Machine-learning estimates, not calculations

Crystal	Space group	System	Method	Result
TiO2	I41/amd	mobile interstitial Si carrying total charge +2, anatase	ML-r2SCAN	migration barrier 1.28 eV
SiC	F-43m	migration of interstitial Ru, 3C, charge 0	surrogate HSE06	migration energy 2.32 eV
quartz-type GeO2	-	interstitial Co atoms in charge state 0	ML-HSE06	rate-limiting migration barrier 0.37 eV
ZnTe	-	vacancy-mediated Sb_Zn (V_Zn partner) with charge -1, zinc-blende	ML-predicted r2SCAN	migration enthalpy 1.44 eV
ZrO2	P42/nmc	interstitial Mg atoms carrying total charge +2, tetragonal	surrogate r2SCAN	migration barrier 2.11 eV
rhombohedral LiTaO3	-	vacancy-mediated S_O (V_O partner) in charge state 0	ML-predicted HSE06	hopping barrier for long-range diffusion 3.53 eV
ZnSe	F-43m	Y_Zn–V_Zn pair [-1], zinc-blende	ML-predicted r2SCAN	migration enthalpy 1.66 eV
ZnS	F-43m	Be(i) with charge +2, zinc-blende	surrogate r2SCAN	migration barrier 0.89 eV
zinc-blende BAs	-	-2 state of interstitial Si	estimated r2SCAN	long-range migration barrier 1.52 eV
bixbyite In2O3	-	diffusing Br interstitials carrying total charge +3	estimated r2SCAN	kinetic barrier to long-range diffusion 1.41 eV
SnO2	P42/mnm	+1 state of interstitial W, rutile	ML-estimated r2SCAN	migration barrier 1.35 eV
HfO2	P21/c	Ru migration by the interstitial mechanism, monoclinic, charge +1	ML-r2SCAN	diffusion barrier 3.08 eV
Si3N4	-	Nb_int in the 0 charge state, β-phase	surrogate HSE06	long-range migration barrier 0.85 eV
InGaAs2	-	Ti in interstitial configuration with charge +3, ordered zinc-blende	ML-estimated HSE06	migration barrier 1.28 eV